Estimated by a model fitted to DFT

| compound | theory | remark | work of separation [J/m²] |
|---|---|---|---|
| I-4 Cu2ZnSnSe4(100) on Pm-3m PbTiO3(110) | estimated r2SCAN+rVV10 | - | 0.61 |
| tetragonal W2B(001)/cubic ZrRu(110) interface | estimated r2SCAN+rVV10 | - | 5.02 |
| rhombohedral Y2C(0001)/cubic MgAu(110) interface | estimated r2SCAN+rVV10 | - | 2.24 |
| P21/m TaSe3(001) on Pm-3m Ca3SnO(110) | estimated r2SCAN+rVV10 | this method failed a lab check: work of separation | 1.38 |
| Bi(0001) on SrO(110) (rock salt structure) | estimated r2SCAN+rVV10 | this method failed a lab check: a work of adhesion's change between two substrates | 0.62 |
| rock-salt ThP(100)/cubic PtP2(100) interface | estimated r2SCAN+rVV10 | this method failed a lab check: work of separation | 2.3 |
| cubic TbHg(111)/cubic CsH(100) interface | estimated r2SCAN+rVV10 | this method failed a lab check: work of separation | 0.84 |
| La(111)/NbN(001) (rock salt structure) | estimated r2SCAN+rVV10 | this method has passed no lab check, and failed one on pairs that react | 2.32 |
| P4/mmm CuAu(001) on Im-3m Nb(100) | estimated r2SCAN+rVV10 | - | 4.02 |
| Fm-3m PbF2(111) on R-3m RbErS2(0001) | estimated r2SCAN+rVV10 | - | 0.28 |
| rock-salt ThP(100)/hexagonal AuSn(10-10) interface | estimated r2SCAN+rVV10 | - | 1.39 |
| Cu(001)/TiSi2(001) (C49 structure) | estimated r2SCAN+rVV10 | this method has passed no lab check, and failed one on pairs that react | 2.98 |
| CsCl-type TmTl(110)/orthorhombic Ca2SiO4(010) interface | estimated r2SCAN+rVV10 | this method failed a lab check: work of separation | 1.47 |
| orthorhombic Pd7Se4(010)/CsCl-type NdZn(100) interface | estimated r2SCAN+rVV10 | - | 3.26 |
| P4/mmm TaRu(110) on P63/mmc Ti2AlN(0001) | estimated r2SCAN+rVV10 | - | 5.37 |
| hexagonal NiAs(10-10)/hexagonal Tc(0001) interface | estimated r2SCAN+rVV10 | - | 3.08 |